# Learned estimates of DFT results for possibly hypothetical materials (not simulated directly)

Formula & Space group & Case & Theory & Remark & Result \\
\hline
monoclinic Ba₂VO₃(PO₄) & Cm, no. 8 & (401)-oriented surface & ML-r2SCAN+rVV10 & - & valence band maximum below the vacuum level 6.19 eV \\
monoclinic Ca₆TiPdO₁₀ & P2₁/c, no. 14 & Ti vacancy hopping, ion charge: 3, path: the easiest & ML-HSE06 on a learned potential's paths & - & migration energy ΔEm 2.59 eV \\
PrMg₂(100) [Fd3̄m]/HgF₂(111) [Fm3̄m] & - & - & ML-r2SCAN+rVV10 with HSE06 band edges & this method failed a lab check; 4f levels left out & ΦBn -0.34 eV \\
rhodium in copper at 800 K & - & - & ML-r2SCAN & - & free energy change per solute atom on segregation from the bulk to grain boundaries -0.13 eV \\
amorphous Ge80Ga11Ba9 oxide & - & - & ML-r2SCAN+rVV10 & a learned potential made the glass & formation energy -1.86 eV atom⁻¹ \\
Sr2LaO3 & C2/m & (110) surface & ML-r2SCAN & - & surface energy γ 0.76 J m⁻² \\
Ga₀.₃₇₅In₀.₆₂₅As–InP₀.₄₃₇₅As₀.₅₆₂₅ heterointerface (substrate: AlAs(001)) & - & - & ML-HSE06+SOC & this method failed a lab check & CBO (InAs₀.₅₆₂₅P₀.₄₃₇₅ − In₀.₆₂₅Ga₀.₃₇₅As) 0.08 eV \\
BaS(100) [Fm3̄m] covered by Mg₂Ge(111) [Fm3̄m], fit 2 & - & - & ML-r2SCAN+rVV10 with HSE06 band edges & - & VBO (Mg₂Ge − BaS) 2.62 eV \\
tetragonal Mg₂Al₂In₅Ag₃Au₃ & I4̄m2, no. 119 & - & ML-r2SCAN & - & incompressibility 78 GPa \\
monoclinic MgIr₅In₄ & C2/m, no. 12 & neutral In vacancy defect, in the indium-rich limit & ML-r2SCAN & - & E_f 2.10 eV \\
rhombohedral KNdO₂ & R3̄m, no. 166 & - & ML-r2SCAN+rVV10 & - & valence-band hole effective mass 2.62 m0 \\
orthorhombic Rb₂BaSrBiCl₉ & Pbca, no. 61 & - & ML-r2SCAN+rVV10 & - & electron effective mass m* 2.56 m0 \\
hexagonal Fe₂BP₃O₁₂ & P6₃/m, no. 176 & - & ML-r2SCAN+U and HSE06 & - & ε_inf 3.06 \\
trigonal RbPtSe & P3̄m1, no. 164 & - & ML-PBEsol & - & formation energy -0.54 eV atom⁻¹ \\
monoclinic MgGa₂GeO₆ & P2₁/c, no. 14 & - & ML-r2SCAN & - & electronic dielectric permittivity εel (r2SCAN meta-GGA) 3.59 \\
1L-ZrSe₂ on a Ca₂N electrode & - & - & ML-r2SCAN+rVV10 with HSE06 band edges & this method failed a lab check & ΦBn 0.14 eV \\